Estimates, from a fitted model

For each compound: ML-estimated total thermal conductivity [W/(m K)]; ML-estimated bulk modulus [GPa]
In₁.₇₄Bi₀.₂₆Te₃: 0.59 25.9
Zr₁.₀₂Ti₀.₁Ir₀.₉₈Sb₀.₉: 6.0 158
Na₃VSe₄ (space group I4̄3m, #217): 0.8 23.4
RbEuF₄: 2.4 47.5
YRuS₃ (space group R3̄c, #167): 2.5 104
BiSbS₃: 0.79 34.2
Rb₃Bi₂Ag₅Se₇: 0.28 29.6
RbY(MoO₄)₂: 2.6 51